Estimates, from a fitted model

# ML-estimated volume modulus [gigapascals]; ML-estimated highest phonon frequency [cm-1]
CeGa2Mo2C (cerium gallium molybdenum carbide): 143, 577
ZrNiGa: 149, 262
Zn0.185Cu0.555Fe0.18Mg0.08Al2O4 [Fd-3m]: 209, 821
intermetallic Al67Cu16.98W16.02: 130, 385
Al2Zn3Si6Te18: 28.7, 489
Na3BH6 [R-3]: 18.4, 2374
HAu: 59, 969
CuGa0.92In0.08Te2 (copper gallium indium telluride): 49.8, 212
NdAsPd: 96, 201
MnAlGe2 (manganese aluminum germanide): 97, 354
FePbO3 (iron lead oxide): 133, 594
Sc2.41Co0.59SbO6: 155, 744
TiB1.92Ge0.08: 242, 891
ZnCd2S3 (zinc cadmium sulfide): 65, 321
Cs4I2O9: 24.9, 761
rubidium strontium fluoride: 42.7, 324
copper(I) fluoride: 62, 282
Ti3Ge2 (titanium germanide): 137, 375
Ga0.05Ni0.95H: 172, 904
Fe0.9Co0.1B: 244, 773
manganese tetrafluoride: 19.3, 692
NaCdAl2V3O12: 89, 996
ZnH4Cl2O2: 18.9, 2843
Mo5SiC2: 285, 668
ErBiSe3 (erbium bismuth selenide): 43.9, 188
KEu(NiP)4 [P4/mmm]: 66, 407
Sr0.96Cd0.04O (strontium cadmium oxide): 92, 311
Al4MnSb2O10: 92, 890
Ba2Ca2Cu3HgO8: 93, 614
CsZnPbF7: 33.8, 576
TaNiAs (tantalum nickel arsenide) [P-62m]: 191, 304
Ta2Pd3O8 (tantalum palladium oxide): 134, 806